At the ML-DFT (r2SCAN) level, a neutral vacancy on the Ni sublattice (V(Ni)) in Al3Mn2Ni (P4/mmm) (Ni-rich) shows a change in total magnetization of 0.07 Bohr magnetons.